Values estimated by a neural network for known or invented materials

Within ML-r2SCAN+rVV10, N22H14Se (I4cm) is found to have a hole effective mass of 15 m_e.
Within ML-r2SCAN+rVV10, orthorhombic C12H18O2Se (Cmce, orthorhombic) is found to have a hole effective mass of 7 m_e.
Within ML-DFT-r2SCAN, monoclinic Sr2LaNbO6 (Pc, monoclinic) is found to have a hole effective mass of 7 m_e.
Within ML-r2SCAN+rVV10, triclinic C4H16B5NO11 (P1, triclinic) is found to have a hole effective mass of 14 m_e.
Within ML-DFT-r2SCAN, monoclinic Ba7Mg14Zr3MoN20 (C2, monoclinic) is found to have a hole effective mass of 3 m_e.
hexagonal LaMg3N3 (P-6m2, hexagonal) was studied in ML-DFT-r2SCAN, where its hole effective mass equals 1.2 m_e.
Within ML-r2SCAN+rVV10, C12H7Cl3 (Cc) is found to have a hole effective mass of 7 m_e.
Within ML-r2SCAN+U, triclinic TlV2O5 (P-1, triclinic) is found to have a hole effective mass of 5 m_e.
C22H24HgCl2N8O2Se2 (P-1) was studied in ML-r2SCAN+rVV10, where its hole effective mass equals 9 m_e.
tetragonal LaInW2O8 (I-4, tetragonal) was studied in ML-DFT-r2SCAN, where its hole effective mass equals 2.8 m_e.
orthorhombic Cs2NaZnHgCl7 (Pmmn, orthorhombic) was studied in ML-r2SCAN+rVV10, where its hole effective mass equals 2.1 m_e.
Within ML-r2SCAN+rVV10, orthorhombic KCuPaTe3 (P21212, orthorhombic) is found to have a hole effective mass of 12 m_e.
orthorhombic Ba4Pd4SeS7 (Cmcm, orthorhombic) was studied in ML-DFT-r2SCAN, where its hole effective mass equals 2.1 m_e.
Within ML-r2SCAN+rVV10, C11H9BrN2Sn2 (P-1) is found to have a hole effective mass of 5 m_e.
triclinic C13H18ClNO (P-1, triclinic) was studied in ML-r2SCAN+rVV10, where its hole effective mass equals 10 m_e.
orthorhombic TlAgNpS3 (Cmcm, orthorhombic) was studied in ML-r2SCAN+rVV10, where its hole effective mass equals 1.9 m_e.
Rb2CdI4 (I4/mmm) was studied in ML-r2SCAN+rVV10, where its hole effective mass equals 1.2 m_e.
hexagonal PaMo3O10 (P6mm, hexagonal) was studied in ML-r2SCAN+U, where its hole effective mass equals 3 m_e.
Within ML-r2SCAN+U, MgBaPdO4 (Imma) is found to have a hole effective mass of 2.2 m_e.
orthorhombic Sr2HfMnS5 (Cmc21, orthorhombic) was studied in ML-DFT-r2SCAN, where its hole effective mass equals 5 m_e.
Within ML-r2SCAN+U, tetragonal CrNbF6 (I4/mmm, tetragonal) is found to have a hole effective mass of 6 m_e.
Within ML-DFT-r2SCAN, cubic Ca6YScAs6 (P213, cubic) is found to have a hole effective mass of 0.4 m_e.
monoclinic Ni3Mo2O7 (Cc, monoclinic) was studied in ML-r2SCAN+U, where its hole effective mass equals 7 m_e.
Within ML-DFT-r2SCAN, orthorhombic Na2Li3Np3Se8 (Pnnm, orthorhombic) is found to have a hole effective mass of 3.0 m_e.